Rough figures, taken from calculations and perturbed at random.

As for In at the Hf position complexed with C at the O position in monoclinic hafnium oxide, the lowest total energy found for defects 3.84 Å apart minus that of the nearest pair in the -3 charge state with approximate r2SCAN comes out at about 0.16 eV.
Checked the approximate HSE06 association energy for neutral defects (isolated defects minus complex) for a H interstitial complexed with a H interstitial in IGZO (P2/m, No. 10, ordered alloy) and got about -0.10 eV.
Result for a H interstitial complexed with the Sc vacancy in C-type scandium oxide, approximate HSE06 level, association energy for neutral defects (isolated defects minus complex): about 4.6 eV.
Entry for MoTe2(0001) (P63/mmc) covered by BaS(100) (Fm-3m): approximate r2SCAN+rVV10 with HSE06 band edges VBM of BaS relative to MoTe2 = about -0.5 eV.
What does approximate r2SCAN give for the E(0/1-) - E_VBM of substitutional P complexed with substitutional Mg in cubic diamond (carbon)? 2.3 eV.
For the GaN–Si0.8Hf0.2O1.45N0.36 interface (remark: a learned potential made the glass; this method failed a lab check: barrier for electrons), the CBM of Si0.8Hf0.2O1.45N0.36 relative to GaN expected from approximate r2SCAN with hybrid band edges is about 3.6 eV.
Approximate HSE06 predicts the [0 0 1] migration barrier for Ga hopping between interstitial positions in germanium dioxide (P3121, No. 152, α-quartz, charge state +3) to be about 0.3 eV.
The table lists the approximate r2SCAN upper limit of the migration energy within the (0 0 1) plane for Pt hopping between interstitial positions in IGZO (P2/m, No. 10, ordered crystalline, charge state +2) as about 2.79 eV.
As for F hopping between interstitial positions in zirconium silicate (I41/amd, No. 141, zircon-type, charge state +1) (remark: At the highest saddle the closed shell isn't the lowest electronic state), the [0 1 0] migration barrier with approximate r2SCAN comes out at about 2.0 eV.
Note on a H interstitial complexed with the W vacancy in 2H-tungsten diselenide: association energy for neutral defects (isolated defects minus complex) with approximate HSE06 is about 2.00 eV.
When Pt on Si's site next to interstitial Si in diamond cubic Si (Fd-3m) (remark: Pt_Si–Si_i(0) has rearranged away from the named sites) is treated with approximate HSE06, the association energy for neutral defects (isolated defects minus complex) is about 4.03 eV.
Within approximate HSE06, the E_CBM - E(1+/0) for W on Hf's site in HfZrO4 (Pc, an ordered alloy) comes to 2.10 eV.
The table lists the approximate r2SCAN highest transition state energy for dopant hopping for V(Cd)-mediated In(Cd) diffusion in cadmium telluride (charge state -1) as about 1.31 eV.
Within approximate HSE06+SOC, the change in electron Schottky barrier height for the B-for-Si substitution in layer 1 of a-Ti0.50Si0.50/Si interface sample 13 (site 4, NN: 3 Ti + 3 Si) comes to 0.16 eV.
